Surrogate-model predictions

Sc substituting C and migrating via a C vacancy in charge state -2 in C (diamond-cubic) was studied in ML-estimated r2SCAN, where its hopping barrier for long-range diffusion equals 7.33 eV.
Within surrogate r2SCAN, the S interstitial with charge +1 in β-Si3N4 is found to have a migration enthalpy of 0.7 eV.
Within ML-estimated HSE06, the +6 state of Cr on interstitial sites in polar orthorhombic HfO2 is found to have a hopping barrier for long-range diffusion of 2.51 eV.
Within estimated r2SCAN, Hf hopping via vacancies in NiSi (Pnma) (orthorhombic, on Ni's site, paired with a vacancy of Ni) is found to have an activation energy for migration of 2.29 eV.
O-site Cl with an adjacent O vacancy, q = +3 in ZrSiO4 (I41/amd) (zircon-type) was studied in estimated HSE06, where its energy barrier for diffusion (excluding formation) equals 2.89 eV.
Within ML-predicted HSE06, interstitial molybdenum diffusion in Ga2O3 (C2/m) (β-phase, charge +3) is found to have a kinetic barrier to long-range diffusion of 1.44 eV.
Within ML-predicted HSE06, diffusing Mo interstitials carrying total charge +1 in bulk 2H-WSe2 is found to have a long-range migration barrier of 1.43 eV.
Within estimated r2SCAN, Cd_Y + V_Y complex in charge state -4 in Y2O3 (bixbyite) is found to have a rate-limiting migration barrier of 2.35 eV.
Vacancy-assisted Be on Ta sites (with V_Ta) in TaC (Fm-3m) (rock-salt) was studied in ML-predicted r2SCAN, where its migration barrier equals 4.41 eV.
Within ML-r2SCAN, vacancy-mediated Cr diffusion in Ge (Fd-3m) (diamond-cubic, on Ge's site, paired with a vacancy of Ge, charge +1) is found to have an activation energy for migration of 1.04 eV.
Within surrogate r2SCAN, the +1 state of interstitial I atoms in GaAs (zinc-blende) is found to have a migration energy of 1.18 eV.
Within ML-HSE06, the Cr interstitial in charge state 0 in bulk hexagonal BN is found to have a hopping barrier for long-range diffusion of 0.16 eV.
Within ML-predicted r2SCAN, Mo(i)^+1 in InGaAs2 (ordered zinc-blende) is found to have a migration barrier of 0.66 eV.
Pt substituting N and migrating via a N vacancy in TaN (WC-type) was studied in ML-predicted r2SCAN, where its long-range migration barrier equals 4.82 eV.
Within ML-r2SCAN, Ta on the Cd site paired with a Cd vacancy in the -1 charge state in zinc-blende CdTe is found to have a long-range migration barrier of 1.43 eV.
Within ML-r2SCAN, Ba_Sn bound to a nearest-neighbour Sn vacancy carrying total charge -6 in rutile SnO2 is found to have a rate-limiting migration barrier of 2.84 eV.